Gd₂IrO₅ [P4/n]; ML-r2SCAN; vibrational free energy (50 K) 58.8 meV/atom
Ba₂Sm₂Pd [P4/mbm]; ML-r2SCAN; elastic constant (C44) 11.9 GPa